# Learned estimates of DFT results for real and hypothetical materials (not simulated directly)

We ran ML-r2SCAN+rVV10 with HSE06 band edges on CdTe(100) (F-43m)/ScAlCO(01-12) (R-3m) and found that its valence-band edge of the film above that of the substrate is -0.75 eV. We ran ML-r2SCAN+rVV10 on the NaYAs$_2$O$_7$(31-1) surface [#5] and found that its ionisation energy is 6.96 eV. We ran ML-r2SCAN+U on a neutral missing Mo atom (v$_{Mo}$) in molybdenum oxide MoO$_3$ [#33] (Mo-rich) and found that its E$_{form}$ is 11.73 eV. We ran ML-r2SCAN+rVV10 on Pa-3 PdAs2(100) on Pbcm CaNb2O4(100) (remark: this method failed a lab check) and found that its work of interfacial separation is 1.29 J m-2. We ran ML-r2SCAN+rVV10 on Tl2FeTe3RhS2 [P-1] and found that its B$_0$ is 28.5 GPa. We ran ML-r2SCAN with HSE06 band edges on the Ga$_2$AsSb(001)–NbZn$_3$ interface (remark: this method failed a lab check) and found that its Schottky barrier height for electrons is 0.14 eV. We ran ML-r2SCAN on CrNi15Ge4 [P4/mmm] and found that its formation enthalpy is -0.18 eV/atom. When the Hf-Zr-Ti-Ir compound HfZrTiIr [#44] is calculated with ML-r2SCAN, the plasma energy is 3.36 eV. We ran ML-r2SCAN on the CdSe(10-10)–Ru$_2$Si interface and found that its interfacial energy σ is 1.30 J m-2. When RuSi(100) (P2$_1$3)/Hg$_3$S$_2$Cl$_2$(100) (I2$_1$3) is calculated with ML-r2SCAN+rVV10 with HSE06 band edges, the valence-band edge of the film above that of the substrate is 2.01 eV. When a substitutional Sc impurity at the Se site (Sc$_{Se}$) in AgInP$_2$Se$_6$ [#163] (at the chemical potential limit most favorable to the defect) is calculated with ML-r2SCAN+rVV10 with HSE06 band edges (remark: further charges may be stable), the energy of defect formation with the Fermi level at the gap centre is 2.71 eV. When the (211) facet of lanthanum gallium bromide LaGaBr$_6$ [#91] is calculated with ML-r2SCAN, the ionisation energy is 7.19 eV. When a substitutional Al impurity at the Be site (Al$_{Be}$) in lithium beryllium nitride LiBeN [#14] is calculated with ML-r2SCAN with HSE06 band edges (remark: further charges may be stable), the (0/1-) charge transition level above the VBM is 3.33 eV. When the lanthanum titanium antimonide LaTiSb$_2$ [#139] is calculated with ML-r2SCAN, the plasma energy is 2.57 eV. When the calcium gallium nitride CaGaN [#129] is calculated with ML-r2SCAN+rVV10, the estimated band gap is 0.00 eV. We ran ML-r2SCAN on Al$_2$(VO$_4$)(OH)$_3$ [#12] and found that its low-frequency dielectric constant is 7.5.